{"compound": "Ca3RuGe", "space_group": "Pm", "method": "ML-DFT-r2SCAN", "Poisson's ratio": 0.313}
{"compound": "CaGa2MoO6", "space_group": "C2/c", "method": "ML-r2SCAN+U", "Poisson's ratio": 0.330}
{"compound": "LuY3Al2", "space_group": "Pmma", "method": "ML-DFT-r2SCAN", "Poisson's ratio": 0.238}
{"compound": "Sn3Se", "space_group": "Cmcm", "method": "ML-DFT-r2SCAN", "Poisson's ratio": 0.297}